Neural-network predictions (not simulated directly)

We ran ML-r2SCAN on Co2 Mo4 Ni5 P11 V2 (101̄2) (space group No. 164) and found that its surface energy is 1.78 J/m². We ran ML-r²SCAN, quasi-harmonic to first order on In3 Ni2 Pd1 Zr6 (space group No. 74) and found that its average linear CTE at room temperature (r2SCAN) is 10.1 ×10⁻⁶ K⁻¹. We ran ML-r²SCAN+rVV10 on amorphous Nb45Te25Ta18Ti12 oxide (remark: a learned potential made the glass) and found that its ρ is 5.19 g/cm^3. When Be migration by the vacancy mechanism in Be3B2Se2O3 (space group R3) (charge: 2, path: the easiest) is calculated with ML-HSE06 on a learned potential's paths, the diffusion energy barrier is 1.25 eV. When Ag2BeGeSe4 (space group I-4) is calculated with ML-HSE06, the estimated E_g is 1.75 eV. When ZnSe/Zn0.3125Mg0.6875S0.5Se0.5 on Si(001) is calculated with ML-HSE06 + spin-orbit coupling (remark: this method failed a lab check), the conduction-band offset (Zn₀.₃₁₂₅Mg₀.₆₈₇₅S₀.₅Se₀.₅ minus ZnSe) is 0.21 eV. When Os(0001) on Ta3N5(110) (pseudobrookite structure) is calculated with ML-r²SCAN+rVV10 (remark: this method failed a lab check), the W_sep is 2.20 J/m². We ran ML-r2SCAN on B4 Co4 Fe11 Ir3 Pt2 (space group No. 6) and found that its plasma energy is 3.22 eV. When a fluorine dopant on an oxygen site in O2 S1 Se1 Sr2 Zn2 (space group No. 156) (at the allowed chemical potentials that minimize its formation energy) is calculated with ML-r²SCAN with HSE06 band edges (remark: further charges may be stable), the E_form (E_F at midgap) is 0.52 eV. We ran ML-r2SCAN on Al7 Ta4 Ti2 (space group No. 166) and found that its estimated E_g is 0.00 eV. We ran ML-r2SCAN on Li6 Mn3 Nb2 S20 Te2 V3 (space group No. 166) and found that its estimated E_g is 0.00 eV. When Cs1 Cu4 S4 (space group No. 164) is calculated with ML-r2SCAN, the ρ(300 K) is 38.5 micro-ohm cm.